Rough figures, taken from calculations and perturbed at random

## 4H-SiC, vacant Si site beside a vacancy on the C site
approximate HSE06 results
+1/0 charge-state transition energy above the VBM: 0.82 eV

## HfO2 (Pca21), first-neighbour pair formed by the N_O substitutional defect and a single La atom replacing Hf
approximate HSE06 results
binding energy (positive if they attract) (Fermi level at the conduction band's bottom): -0.67 eV